Calculated results with some random noise added

Q: What does approximate DFT-HSE06 give for Al incorporated on the Hf sublattice neighboring Lu incorporated on the Hf sublattice (Al_Hf–Lu_Hf) in monoclinic hafnium dioxide (#14) (remark: the host may rearrange around Al_Hf–Lu_Hf(+1); a lower state of Al_Hf–Lu_Hf(+1) may be missing; the host may rearrange around Al_Hf(+1))?
A: The pair binding energy (energy cost of separating the pair) for (Al_Hf-Lu_Hf) (q = +1) formed from Al_Hf (q = +1) + Lu_Hf (q = 0) is 1.89 eV.